| crystal | space group | method | universal anisotropy index (5G_V/G$_{R}$ + K$_{V}$/K$_{R}$ − 6) |
|---|---|---|---|
| Y2Au4Zn5 | Fmmm | ML-r2SCAN meta-GGA | 0.182 |
| MoAu2 | R-3m | ML-r2SCAN meta-GGA | 1.87 |
| V$_{2}$NbBaO$_{8}$ | No. 164 | ML-r2SCAN+U | 1.03 |
| Al$_{4}$Ru$_{5}$Hf | No. 123 | ML-r2SCAN meta-GGA | 0.048 |
| Ba7W5O21 | P-3m1 | ML-r2SCAN meta-GGA | 0.46 |
| Cr5N6 | P63/mcm | ML-r2SCAN meta-GGA | 0.068 |
| barium aluminate | No. 182 | ML-r2SCAN meta-GGA | 0.176 |
| In$_{4}$Cu$_{4}$Pt | No. 139 | ML-r2SCAN meta-GGA | 1.50 |
| PtPdCa$_{2}$ | No. 31 | ML-r2SCAN meta-GGA | 0.36 |
| Cr$_{5}$SiP$_{6}$O$_{24}$ | No. 146 | ML-r2SCAN+U | 0.179 |
| Sr3Bi2Se6 | R-3m | ML-r2SCAN+rVV10 | 0.91 |
| Nb$_{3}$O$_{7}$F | No. 65 | ML-r2SCAN meta-GGA | 1.46 |
| PtAu4 | I4/m | ML-r2SCAN meta-GGA | 1.05 |
| Co$_{2}$UGe$_{2}$ | No. 139 | ML-r2SCAN meta-GGA | 0.166 |
| Mg5InSn6 | Immm | ML-r2SCAN meta-GGA | 1.65 |
| Ca$_{2}$Si$_{7}$O$_{16}$ | No. 148 | ML-r2SCAN meta-GGA | 0.81 |
| CuZn$_{6}$Al$_{9}$La$_{3}$Ca$_{2}$ | No. 10 | ML-r2SCAN meta-GGA | 0.195 |
| Sc$_{6}$Ge$_{2}$BiSe$_{3}$ | No. 12 | ML-r2SCAN meta-GGA | 0.45 |
| NbTi$_{5}$Ge$_{2}$ | No. 115 | ML-r2SCAN meta-GGA | 0.30 |
| Co$_{3}$Ge$_{2}$ | No. 63 | ML-r2SCAN meta-GGA | 0.228 |
| Pt$_{2}$La$_{3}$Ca$_{4}$Sr$_{5}$O$_{18}$ | No. 42 | ML-r2SCAN meta-GGA | 0.256 |
| Mg$_{2}$Np | No. 147 | ML-r2SCAN meta-GGA | 0.72 |
| SrMgIn4O8 | R3m | ML-r2SCAN+U | 1.43 |
| Ag$_{4}$Zn$_{16}$Sc$_{6}$Y$_{2}$Ge$_{3}$As$_{9}$ | No. 174 | ML-r2SCAN meta-GGA | 0.145 |
| Al$_{4}$Au$_{3}$AgCa$_{2}$ | No. 115 | ML-r2SCAN meta-GGA | 0.37 |
| Al$_{3}$HfSc$_{2}$ | No. 74 | ML-r2SCAN meta-GGA | 2.27 |
| SrSn14La | P4/mmm | ML-r2SCAN meta-GGA | 1.06 |
| MnZrSi$_{2}$ | No. 71 | ML-r2SCAN meta-GGA | 0.110 |
| Al$_{8}$NiHf$_{2}$ | No. 123 | ML-r2SCAN meta-GGA | 0.066 |
| TmTa₅B₁₂ | No. 191 | ML-r2SCAN meta-GGA | 0.241 |
| ZnIrNb$_{2}$ | No. 123 | ML-r2SCAN meta-GGA | 2.09 |
| W$_{6}$BaO$_{12}$ | No. 85 | ML-r2SCAN meta-GGA | 0.79 |